The numbers that follow are not calculations or measurements: all are machine-learned estimates of what the specified method would give. Some random noise has been added.

Method: ML-DFT-HSE06; property: neutral binding energy (referenced to the two isolated neutral defects, positive if pairing is favoured); structure: Sn on the W sublattice adjacent to the Se vacancy in 1L tungsten diselenide; value: 1.6 eV.
[ML-DFT-HSE06] The association energy (positive = bound) for neutral pair from neutral constituents for interstitial aluminum paired with interstitial tungsten in beta-Ga2O3 (C2/m) is -0.6 eV.
At the ML-DFT-HSE06 level, the E_bind (energy released on pairing) for neutral pair from neutral constituents for the Va_As-Ta_i complex in cubic BAs is 4.39 eV.
Turning to interstitial Au next to interstitial Cr in β-Ga2O3 (C2/m), the ML-DFT-HSE06 binding energy E_b (positive = bound) for neutral pair from neutral constituents amounts to about 0.94 eV.
The complex binding energy (positive = bound) for neutral pair from neutral constituents that ML-DFT-HSE06 assigns to interstitial W next to interstitial W in 2H-WSe2 (P63/mmc) is 1.5 eV.
